Estimates for ideal, clean interfaces

According to ML-predicted r2SCAN+rVV10, Na(110) deposited on Ta-terminated TaN(10−12) (tungsten carbide structure) (remark: this method has passed no lab check, and failed one on pairs that react) has an interfacial work of separation of 1.45 J/m^2.